N-terminated diamond (110)–GdSi interface
functional: ML-r2SCAN with HSE06 band edges
remark: this method failed a lab check; 4f levels left out
n-type barrier height: 2.59 eV

Zr5Ge3 on Si(111)
functional: ML-r2SCAN with HSE06 band edges
remark: this method failed a lab check
n-type barrier height: 0.35 eV

K on GaN(0001)
functional: ML-r2SCAN with HSE06 band edges
remark: this method failed a lab check
n-type barrier height: -0.03 eV

InAlAs$_{2}$ (110)–PdH interface
functional: ML-r2SCAN with HSE06 band edges
remark: this method failed a lab check
n-type barrier height: 0.58 eV

β-Ga$_{2}$O$_{3}$ (010)–VP interface
functional: ML-r2SCAN with HSE06 band edges
remark: this method failed a lab check
n-type barrier height: 0.44 eV

LaNi3 on Ge(001)
functional: ML-r2SCAN with HSE06 band edges
remark: this method failed a lab check
n-type barrier height: 0.31 eV

HfW2 on 4H-SiC(000-1)
functional: ML-r2SCAN with HSE06 band edges
remark: this method failed a lab check
n-type barrier height: 1.53 eV

BAs (110)–PdCu$_{3}$ interface
functional: ML-r2SCAN with HSE06 band edges
remark: this method failed a lab check
n-type barrier height: 1.44 eV

InAlP$_{2}$ (001)–Ru$_{2}$Si interface
functional: ML-r2SCAN with HSE06 band edges
remark: this method failed a lab check
n-type barrier height: 1.10 eV

Ge (111)–VSb$_{2}$ interface
functional: ML-r2SCAN with HSE06 band edges
remark: this method failed a lab check
n-type barrier height: 0.67 eV

Au3Cu on 3C-SiC(110)
functional: ML-r2SCAN with HSE06 band edges
remark: this method failed a lab check
n-type barrier height: 0.49 eV

GaAs (110)–Ti$_{2}$Pd$_{3}$ interface
functional: ML-r2SCAN with HSE06 band edges
remark: this method failed a lab check
n-type barrier height: 0.55 eV

Ni3Sn4 on Si(111)
functional: ML-r2SCAN with HSE06 band edges
remark: this method failed a lab check
n-type barrier height: 0.61 eV

c-BN (001)–Ta interface
functional: ML-r2SCAN with HSE06 band edges
remark: this method failed a lab check
n-type barrier height: 3.00 eV

Si (110)–Ti$_{2}$In$_{5}$ interface
functional: ML-r2SCAN with HSE06 band edges
remark: this method failed a lab check
n-type barrier height: 0.46 eV

ZnO (10-10)–NiAs$_{2}$ interface
functional: ML-r2SCAN with HSE06 band edges
remark: this method failed a lab check
n-type barrier height: 0.21 eV

α-Ga$_{2}$O$_{3}$ (0001)–ZrCu$_{5}$ interface
functional: ML-r2SCAN with HSE06 band edges
remark: this method failed a lab check
n-type barrier height: 0.35 eV

N-terminated diamond (111)–ScNi$_{2}$ interface
functional: ML-r2SCAN with HSE06 band edges
remark: this method failed a lab check
n-type barrier height: 1.96 eV

LaRh2 on AlN(000-1)
functional: ML-r2SCAN with HSE06 band edges
remark: this method failed a lab check
n-type barrier height: 2.63 eV

LaPb3 on SiGe(001)
functional: ML-r2SCAN with HSE06 band edges
remark: this method failed a lab check
n-type barrier height: 0.39 eV

Ti3Cu4 on diamond(111)
functional: ML-r2SCAN with HSE06 band edges
remark: this method failed a lab check
n-type barrier height: 3.94 eV

Ge (100)–Nb$_{3}$Pt interface
functional: ML-r2SCAN with HSE06 band edges
remark: this method failed a lab check
n-type barrier height: 0.51 eV

ZnO (0001)–PtTe interface
functional: ML-r2SCAN with HSE06 band edges
remark: this method failed a lab check
n-type barrier height: -0.55 eV

Si (111)–ScNi$_{2}$ interface, with segregated Al
functional: ML-r2SCAN with HSE06 band edges
remark: this method failed a lab check
n-type barrier height: 0.45 eV

ZnO (10-10)–HfPd$_{3}$ interface
functional: ML-r2SCAN with HSE06 band edges
remark: this method failed a lab check
n-type barrier height: -0.12 eV

β-Ga$_{2}$O$_{3}$ (100)–HfCo interface
functional: ML-r2SCAN with HSE06 band edges
remark: this method failed a lab check
n-type barrier height: 0.05 eV

GaN (0001)–HfC interface
functional: ML-r2SCAN with HSE06 band edges
remark: this method failed a lab check
n-type barrier height: 1.28 eV

AlGaN$_{2}$ (000-1)–VPt interface
functional: ML-r2SCAN with HSE06 band edges
remark: this method failed a lab check
n-type barrier height: 1.97 eV

GaAs (100)–HfAl$_{3}$ interface
functional: ML-r2SCAN with HSE06 band edges
remark: this method failed a lab check
n-type barrier height: 0.45 eV

Zr3Si2 on 4H-SiC(000-1)
functional: ML-r2SCAN with HSE06 band edges
remark: this method failed a lab check
n-type barrier height: 1.26 eV

Si (100)–NbCr$_{2}$ interface
functional: ML-r2SCAN with HSE06 band edges
remark: this method failed a lab check
n-type barrier height: 0.45 eV

c-BN (001)–Ni$_{2}$P interface
functional: ML-r2SCAN with HSE06 band edges
remark: this method failed a lab check
n-type barrier height: 3.32 eV